Nb2SeN2F [I4/mmm] by ML-DFT-r2SCAN => shear modulus 63 GPa
TiB2C6 [Amm2] by ML-DFT-r2SCAN => shear modulus 114 GPa
Y2AgAuP2 [P-6m2] by ML-DFT-r2SCAN => shear modulus 40.9 GPa
GdMn7O12 [Im-3] by ML-r2SCAN+U => shear modulus 77 GPa
Sm2Ga3Si5 [Ibam] by ML-DFT-r2SCAN => shear modulus 26.8 GPa
CuBe2CoO4 [R-3m] by ML-r2SCAN+U => shear modulus 109 GPa
TmPt2Si2 [P4/nmm] by ML-DFT-r2SCAN => shear modulus 37.6 GPa
Li2AuGe [R-3m] by ML-DFT-r2SCAN => shear modulus 34.2 GPa
Zr3V3BS7 [P21/c] by ML-DFT-r2SCAN => shear modulus 64 GPa
Ca5Bi3O [I4/mcm] by ML-r2SCAN+rVV10 => shear modulus 25.6 GPa
La4S3 [I-43d] by ML-DFT-r2SCAN => shear modulus 33.7 GPa
Zr4FeN3 [P63/mmc] by ML-DFT-r2SCAN => shear modulus 106 GPa